Approximate values from a learned model for real and hypothetical materials (not first-principles results):

compound; space group; case; theory; remark; result
Cr3GaN; Pm-3m; (210) surface; ML-DFT-r2SCAN; -; electron work function 4.19 eV
NiSc4N3; P4mm; (110) surface; ML-DFT-r2SCAN; -; *H2O adsorption energy ΔE from r2SCAN -1.04 eV
Ni2BiTe; Pbcm; -; ML-DFT-r2SCAN; -; predicted band gap Eg 0.00 eV
ZrSiSe4O12; Cc; -; ML-r2SCAN+rVV10; without LO-TO splitting; highest-frequency Γ mode without LO–TO splitting 1012 cm-1
PaHS2; R3m; -; ML-r2SCAN+rVV10; -; predicted band gap Eg 1.70 eV
film of La(111) on S-terminated Ti2SC(0001) (211 MAX type); -; -; ML-r2SCAN+rVV10; this method failed a lab check; interfacial work of separation 2.95 J/m²
SrLa2TeO7; P21/c; (11-1) surface; ML-DFT-r2SCAN; -; surface energy σ 0.96 J/m²
Ni3GeIr12Ru3; P4mm; -; ML-DFT-HSE06; -; predicted band gap Eg 0.00 eV
non-crystalline Ge55Si45 (at.%); -; -; ML-r2SCAN with HSE06's shift; "a learned potential made the glass; this method failed a lab check"; predicted band gap energy by the Tauc method 0.95 eV
Mg2Ga2S5; P-3m1; S vacancy (VS), in the growth that favours it most; ML-r2SCAN+rVV10 with HSE06 band edges; further charges may be stable; formation energy with the Fermi level at midgap 0.84 eV
Os3Ta electrode on a-HfO2, with 2 interfacial O atoms per nm²; -; -; ML-DFT-r2SCAN; a learned potential made the glass; rigid work of separation 2.94 J/m²
MgHgSe2; P-4m2; interstitial H atom (H_i); ML-DD-RSH-CAM; further charges may be stable; ε(+/0) − Ev 1.95 eV
Ta2Se contact to ZrS2 monolayer; -; -; ML-r2SCAN+rVV10; -; unrelaxed W_sep 0.43 J/m²
AgGa2AsSe2; I-4m2; As vacancy (VAs), in the growth that favours it most; ML-r2SCAN+rVV10 with HSE06 band edges; further charges may be stable; formation energy with the Fermi level at midgap 2.85 eV
BaSiSe3; C2/m; -; ML-r2SCAN+rVV10; -; lattice contribution to the thermal conductivity at 300 K (directional average, single isotope per element, r2SCAN + BTE) 0.70 W/(m·K)
K3Rb3B2S6; P21/m; -; ML-DFT-HSE06; -; high-frequency dielectric constant ε∞ 3.11
NaRu2Ge4(GeH)·H2Ge; Fdd2; -; ML-DFT-r2SCAN; -; static relative permittivity 27.8
VPt on Ge(111); -; -; ML-DFT-r2SCAN; -; interfacial energy σ 0.65 J/m²
Ga3W on amorphous HfO2; -; -; ML-DFT-r2SCAN; a learned potential made the glass; rigid work of separation 0.81 J/m²
Ni5Ir4Si4; R3m; -; ML-DFT-r2SCAN; -; compression modulus 248 GPa
RbAl(SO4)2; P2; -; ML-DFT-r2SCAN; -; enthalpy of formation -2.06 eV per atom
H3P7O9; P-1; at 300 K; ML-DFT-r2SCAN; -; lattice thermal conductivity κl in the absence of isotopic disorder 1.35 W/(m·K)
Mg2PtO4; I-42d; -; ML-DFT-HSE06; -; predicted band gap Eg 3.49 eV
amorphous Al0.8La0.2O1.5 on monolayer MoS2; -; -; ML-r2SCAN with hybrid band edges; "a learned potential made the glass; this method failed a lab check"; conduction band offset (Al0.8La0.2O1.5 relative to MoS2) 2.84 eV
MgZr3Ge4; Amm2; -; ML-DFT-r2SCAN; -; predicted band gap Eg 0.00 eV
ScY3Zn8; R3m; -; ML-DFT-r2SCAN; -; elastic shear modulus 45.1 GPa
film of K(110) on LaGaO3(010) (orthorhombic perovskite type); -; -; ML-r2SCAN+rVV10; this method failed a lab check; interfacial work of separation 1.58 J/m²
non-crystalline MgO–Al2O3–La2O3–SiO2 (54.4 mol% MgO, 23.8 mol% Al2O3, 12.2 mol% La2O3, 9.5 mol% SiO2); -; -; ML-DFT-HSE06; a learned potential made the glass; predicted electronic gap counting tail states 5.04 eV
Rh; -; dilute Pt solute; ML-DFT-r2SCAN; -; enthalpy of solution from the pure element -0.08 eV
non-crystalline Al0.68Si0.32O1.09N0.38; -; -; ML-DFT-HSE06; a learned potential made the glass; predicted electronic gap counting tail states 4.33 eV
HgS; P3221; F incorporated on the S sublattice (FS), in the growth that favours it most; ML-r2SCAN+rVV10 with HSE06 band edges; further charges may be stable; formation energy with the Fermi level at midgap 0.85 eV
hexagonal ZnO(10-10) covered by orthorhombic NbB(010); -; -; ML-r2SCAN+rVV10 with HSE06 band edges; this method failed a lab check; Ec − EF at the interface -0.11 eV